Estimated by a model fitted to DFT

When Te diffusing interstitially in hafnium oxide [P21/c] (monoclinic, q=+2) is calculated with ML-estimated r2SCAN, the migration barrier is 2.62 eV.